Surrogate-model predictions for known or invented materials:

## Nb3Cu2 (I4/mmm), (101) surface
ML-PBEsol results
work function: 4.02 eV

## monoclinic CoPdAs6 (C2/m, no. 12)
ML-r²SCAN results
modulus of rigidity: 63 GPa

## β-Al0.25In0.25Ga1.5O3/β-In0.5Ga1.5O3 on β-Al1.5Ga0.5O3(010)
an ML model of a dielectric-dependent hybrid + SOC results
remark: this method failed a lab check
valence band step from the second layer to the first layer: -0.05 eV

## triclinic SrSb4O8 (P1, no. 1)
ML-DD-r²SCANH with spin-orbit coupling results
estimated band gap: 3.71 eV

## non-crystalline Si22Ge17Sb8S43Se10
an ML model of a learned potential results
mass density ρ_m: 2.75 g/cm3

## non-crystalline 70ZnO-19TeO2-11MgO (mol%)
ML-r²SCAN+rVV10 results
remark: a learned potential made the glass
Young's modulus E: 78 GPa

## In7SbS20 (Cm), (10-1) surface
ML-r²SCAN+rVV10 results
surface energy γ: 0.24 J m⁻²

## (131) monoclinic Ho2TiAl2P2O13 surface (C2/m, no. 12), from the bulk band edges
ML-r²SCAN results
remark: 4f levels left out
ionization potential (IP): 7.60 eV

## Ca3InPbCN5 (P63/m)
ML-TASK results
estimated band gap: 1.73 eV

## β-(Al0.625Ga0.375)2O3/β-Al0.75In0.5Ga0.75O3 heterojunction, pseudomorphic on β-Ga2O3(−201)
an ML model of a dielectric-dependent hybrid + SOC results
remark: this method failed a lab check
conduction band step from the first layer to the second layer: -0.84 eV

## trigonal PdAl2Se4 (P-3m1, no. 164)
ML-r²SCAN+rVV10 results
estimated band gap: 0.43 eV

## monoclinic UAl3B6As3O24 (C2, no. 5)
ML-r²SCAN+rVV10, without spin-orbit coupling, averaged at 300 K, over all directions results
average hole effective mass: 7.8 m₀

## solid solution of iodine in copper at a temperature of 400 K
ML-r²SCAN results
grain-boundary segregation free energy ΔG_seg: -1.32 eV

## ZrV7Co2Ru (P-6), (10-10) surface
ML-r²SCAN results
work function: 4.05 eV

## InGa3Sb4 (P-43m), Ga and In on each other's sites, charge: 0
ML-r²SCAN+rVV10 results
formation energy of a close antisite pair: -0.12 eV

## Rh3Co (Pmmn), (001) surface
ML-RPBE results
RPBE ΔE_ads(*H): -0.41 eV

## (100) orthorhombic InAl2BiSb2 surface (Imm2, no. 44)
ML-r²SCAN+rVV10 results
surface energy γ: 0.62 J m⁻²

## tetragonal Zr2MnAg (P4/mmm, no. 123)
ML-r²SCAN results
bulk elastic modulus: 97 GPa

## (100) orthorhombic Ba2InSi surface (Amm2, no. 38)
ML-r²SCAN results
DFT-r2SCAN adsorption energy of atomic fluorine: -2.92 eV

## amorphous W68La32 oxide
ML-r²SCAN+rVV10 results
remark: a learned potential made the glass
material density: 6.03 g/cm3

## monoclinic CsRb2GaO3 (C2/m, no. 12), Ca-for-Rb substitution
ML-PBE0 results
remark: further charges may be stable
ε(0/-) − E_v: 4.96 eV

## Ni2Ge3O8 (C2/m), (001) surface, from the bulk band edges
ML-r²SCAN+U results
ionization potential (IP): 6.84 eV

## monoclinic PdGeF4 (C2/c, no. 15)
ML-r²SCAN+rVV10 results
hole effective mass m_h*: 3.3 m₀

## trigonal Fe5Ge5As4Se16 (P-3m1, no. 164)
ML-HSE06 + SOC results
hole effective mass m_h*: 1.45 m₀

## tetragonal Ti3Pd12Hg (P4/mmm, no. 123)
ML-r²SCAN results
Drude plasma frequency: 2.94 eV

## monoclinic K3Ni(GeO3)(PO4) (P21/m, no. 11)
ML-HSE06 results
high-frequency relative permittivity: 2.57

## (101) tetragonal NdAuTe surface (P4/nmm, no. 129)
ML-r²SCAN results
surface energy γ: 0.50 J m⁻²

## Cr2N (Fddd), (010) surface
ML-r²SCAN results
surface energy γ: 1.94 J m⁻²

## ZnSeTe (Te content 75%)/GaSb heterojunction, pseudomorphic on GaSb(110)
ML-HSE06 + SOC results
remark: this method failed a lab check
conduction band step from the first layer to the second layer: -0.15 eV

## Au, single aluminum impurity atom
ML-r²SCAN results
impurity solution energy relative to its pure element: -0.82 eV

## Al0.1875Ga0.8125P/Si0.96875Sn0.03125 on Si(110)
ML-HSE06 + SOC results
remark: this method failed a lab check
valence band step from the second layer to the first layer: -0.41 eV

## monoclinic Rb2KAcCl6 (P21/c, no. 14)
ML-r²SCAN results
ε_∞ (r2SCAN): 2.39